Machine-learning estimates, not calculations

Compound  Symmetry  Case  Method  Remark  Result
polar orthorhombic HfO2  Pca21  empty O lattice site with the In-on-Hf substitution as its nearest neighbour  ML-predicted HSE06  -  binding energy associated with In_Hf(-1) + v_O(-2) → In_Hf–v_O(-3) 0.93 eV
β-Ga2O3  -  nearest-neighbor pair of the Ga vacancy and Y substituting for Ga  ML-predicted HSE06  -  binding energy of the pair in charge state 0 0.61 eV
θ-Al2O3  -  Fe on Al's site next to interstitial Cl  estimated HSE06  -  pair binding energy (Fe_Al(0) + Cl_i(+1) → Fe_Al–Cl_i(+1)) 0.47 eV
β-Si3N4  P63/m  B on Si's site next to interstitial vanadium (V, which isn't a vacancy)  surrogate HSE06  shallow levels aren't counted  (0/−) CTL above the VBM 4.59 eV